Machine-learning estimates, not calculations

When the complex formed by a Ti substitutional and a B substitutional (Ti_C–B_C) in diamond (C) is calculated with ML-predicted HSE (remark: shallow levels aren't counted), the transition level ε(0/-1) measured down from the CBM is 2.4 eV.

When the complex formed by a Cu dopant on an Al site and a C dopant on an Al site (Cu_Al–C_Al) in α-Al2O3 (R-3c) is calculated with ML-estimated HSE (remark: shallow levels aren't counted), the transition level ε(+1/0) measured down from the CBM is 6.75 eV.

We ran surrogate HSE on the complex formed by an As dopant on a Hf site and an Al dopant on a Zr site (As_Hf–Al_Zr) in ordered Hf0.5Zr0.5O2 (Pc) (long-range-ordered alloy) (remark: shallow levels aren't counted) and found that its transition level ε(+2/+1) measured down from the CBM is 5.05 eV.

We ran estimated HSE on Ca on Zr's site next to interstitial Cr in monoclinic ZrO2 (P21/c) (remark: shallow levels aren't counted) and found that its transition level ε(0/-1) measured down from the CBM is 1.99 eV.

We ran ML-estimated HSE on the complex formed by a Si dopant on an O site and a Cu dopant on a La site (Si_O–Cu_La) in rhombohedral LaAlO3 (R-3c) (remark: shallow levels aren't counted) and found that its transition level ε(-2/-3) measured down from the CBM is 1.68 eV.

We ran ML-HSE on the complex formed by an interstitial Mn atom and a Zn substitutional (Mn_i–Zn_Si) in Si-I (remark: shallow levels aren't counted) and found that its transition level ε(+1/0) measured down from the CBM is 0.71 eV.

We ran ML-estimated HSE on the complex formed by a Ga dopant on a P site and a B dopant on an In site (Ga_P–B_In) in zinc-blende InP (remark: shallow levels aren't counted) and found that its transition level ε(+4/+2) measured down from the CBM is 1.26 eV.

When Ga on Ge's site next to interstitial Fe in rutile GeO2 (P42/mnm) is calculated with ML-HSE (remark: shallow levels aren't counted), the transition level ε(+2/+1) measured down from the CBM is 2.47 eV.

When the complex formed by a vacancy on the Si sublattice and an Ag dopant on a C site (V_Si–Ag_C) in zinc-blende SiC is calculated with ML-predicted HSE (remark: shallow levels aren't counted), the transition level ε(+2/+1) measured down from the CBM is 2.2 eV.

When the complex formed by a P dopant on an O site and an As dopant on a Hf site (P_O–As_Hf) in monoclinic HfO2 is calculated with ML-predicted HSE (remark: shallow levels aren't counted), the transition level ε(+6/+4) measured down from the CBM is 4.35 eV.

When the complex formed by an interstitial C atom and a Mn dopant on a Ga site (C_i–Mn_Ga) in hexagonal GaN is calculated with estimated HSE (remark: shallow levels aren't counted), the transition level ε(0/-1) measured down from the CBM is 0.65 eV.